At the ML-r2SCAN level, Fe3Co2CuNi18 (space group P4mm) shows a plasma frequency of 5.9 eV.

At the ML-r2SCAN+rVV10, from the Fermi surface level, AmTi12Br3N4O3 (space group Cm) shows a mean plasma frequency of 1.6 eV.

At the ML-r2SCAN level, Mn2Ag16Al (space group R3m) shows a plasma frequency of 5.4 eV.

At the ML-r2SCAN level, La4Sc4InGaSe6 (space group R3) shows a plasma energy in r2SCAN of 2.4 eV.

At the ML-r2SCAN level, Ti7V3SnN4 (space group Fd-3m) shows a plasma frequency of 1.7 eV.

According to ML-r2SCAN, ScCo5 (space group F-43m) has a plasma frequency of 3.7 eV.

At the ML-r2SCAN+rVV10 level, PdRhSe4 (space group P2/m) shows a plasma frequency of 4.0 eV.

At the ML-r2SCAN level, Ba2Y2Sn3Pd4Pt2Rh (space group P-3m1) shows a plasma frequency of 4.0 eV.

At the ML-r2SCAN+rVV10, from the Fermi surface level, MgAu2 (space group Cmcm) shows a mean plasma frequency of 7.3 eV.

At the ML-r2SCAN level, Mg2Sc3Al3In2Ru6 (space group P-43m) shows a plasma frequency of 2.6 eV.

At the ML-r2SCAN level, PtAg3Au4 (space group I4/mmm) shows a plasma frequency of 6.8 eV.

At the ML-r2SCAN level, SrAl3Ge (space group I4mm) shows a plasma frequency of 5.1 eV.

According to ML-r2SCAN, La2Mg12Pt7 (space group P-6) has a plasma frequency of 3.4 eV.

At the ML-r2SCAN level, BaNi4As2 (space group R-3m) shows a plasma frequency of 3.7 eV.

According to ML-r2SCAN, Sc11Ni4Zn9 (space group Cmmm) has a plasma frequency of 3.0 eV.

At the ML-r2SCAN+U level, Ag3Rh(PO4)4 (space group Pm) shows a plasma frequency of 0.5 eV.

At the ML-r2SCAN level, Sc6Ni2Sn (space group Immm) shows a plasma frequency of 1.5 eV.

At the ML-r2SCAN level, La6YMg (space group P4/mmm) shows a plasma frequency of 2.7 eV.

At the ML-r2SCAN level, Pr2Ni8P (space group P1) shows a plasma frequency of 2.2 eV.

At the ML-r2SCAN level, Mg3MnPt4 (space group Pmma) shows a plasma energy in r2SCAN of 4.4 eV.

At the ML-r2SCAN level, BaCa3Se (space group Pm-3m) shows a plasma frequency of 2.1 eV.

At the ML-r2SCAN level, PtRu2InC (space group P4/mmm) shows a plasma frequency of 3.9 eV.

According to ML-r2SCAN, Ba4MgTi4Cu7 (space group Pnma) has a plasma frequency of 1.7 eV.

According to ML-r2SCAN, LaSn2 (space group Fm-3m) has a plasma frequency of 5.3 eV.

At the ML-r2SCAN+rVV10 level, NaSc2S3 (space group P-3m1) shows a plasma frequency of 3.0 eV.

At the ML-r2SCAN level, Sn5Ge8Bi5Au2 (space group I4/mmm) shows a plasma frequency of 5.1 eV.

According to ML-r2SCAN, Hf2FeCo (space group Fm-3m) has a plasma frequency of 4.4 eV.

According to ML-r2SCAN, from the Fermi surface, TiPd3 (space group P63/mmc) has a mean plasma frequency of 2.4 eV.

At the ML-r2SCAN level, Ba2MnPt4In3 (space group P-4m2) shows a plasma frequency of 3.2 eV.

At the ML-r2SCAN level, NiIr5 (space group Pmmn) shows a plasma frequency of 5.2 eV.

According to ML-r2SCAN, LaTiSn (space group P63/m) has a plasma frequency of 1.3 eV.

At the ML-r2SCAN level, Nd3Ga6Co9PdW3 (space group P4mm) shows a plasma frequency of 2.3 eV.